Machine-learning estimates for possibly hypothetical materials (not simulated directly).

We ran ML-HSEsol on Ag8Br48Cs16ISb7 (#87) and found that its estimated electronic band gap is 0.60 eV.